Q: What does ML-r²SCAN+rVV10 with HSE06 band edges give for P-6c2 BaTiSi3O9(0001) on F-43m CdS(100)?
A: The valence offset (film less substrate) is -1.55 eV.

Task: estimate the ML-r²SCAN+rVV10 with HSE06 band edges result for a TiO₂(100) (P4₂/mnm)/NaI(100) stack.
Answer: valence offset (film less substrate) -1.87 eV

Task: estimate the ML-r²SCAN+rVV10 with HSE06 band edges result for a CaMnO₃(010)/Bi₂GeO₅(100) stack.
Answer: valence offset (film less substrate) -0.02 eV

Task: estimate the ML-r²SCAN+rVV10 with HSE06 band edges result for Fm-3m HfO2(111) on R-3c Ga2O3(01-12).
Answer: valence offset (film less substrate) 0.55 eV

Task: estimate the ML-r²SCAN+rVV10 with HSE06 band edges result for a CaSe(100)/Ge(111) stack.
Answer: valence offset (film less substrate) -1.98 eV

Q: What does ML-r²SCAN+rVV10 with HSE06 band edges give for a RbTmO₂(0001)/SiO₂(100) (P4₁2₁2) stack (remark: 4f levels left out)?
A: The valence offset (film less substrate) is 4.21 eV.

Task: estimate the ML-r²SCAN+rVV10 with HSE06 band edges result for Fd-3m Ca2Nb2O7(110) on Pna21 LiB3O5(210).
Answer: valence offset (film less substrate) 2.02 eV

Q: What does ML-r²SCAN+rVV10 with HSE06 band edges give for a Na₂PtO₂(011)/trigonal Pr₂O₃(0001) stack, lattice match 3 (remark: 4f levels left out)?
A: The valence offset (film less substrate) is 1.67 eV.

Q: What does ML-r²SCAN+rVV10 with HSE06 band edges give for Pnnm CaCl2(100) on Fm-3m LiI(100)?
A: The valence offset (film less substrate) is -2.19 eV.

Q: What does ML-r²SCAN+rVV10 with HSE06 band edges give for a SiSe₂(100)/BaZnOS(010) stack?
A: The valence offset (film less substrate) is -0.25 eV.

Q: What does ML-r²SCAN+rVV10 with HSE06 band edges give for P63/mmc BN(0001) on C2221 BaNb2O6(010)?
A: The valence offset (film less substrate) is 1.33 eV.

Q: What does ML-r²SCAN+rVV10 with HSE06 band edges give for a Ca₂AsI(101̄4)/Mg₃Sb₂(101̄1) stack?
A: The valence offset (film less substrate) is -0.84 eV.

Task: estimate the ML-r²SCAN+rVV10 with HSE06 band edges result for a KI(110)/PbSe(110) stack.
Answer: valence offset (film less substrate) -1.88 eV

Q: What does ML-r²SCAN+rVV10 with HSE06 band edges give for a BaO(100)/RbErO₂(101̄4) stack (remark: 4f levels left out)?
A: The valence offset (film less substrate) is 0.71 eV.

Q: What does ML-r²SCAN+rVV10 with HSE06 band edges give for a LaRhO₃(001)/BaF₂(111) stack?
A: The valence offset (film less substrate) is 4.32 eV.

Task: estimate the ML-r²SCAN+rVV10 with HSE06 band edges result for a hexagonal MoS₂(0001)/SnS(100) stack.
Answer: valence offset (film less substrate) -0.79 eV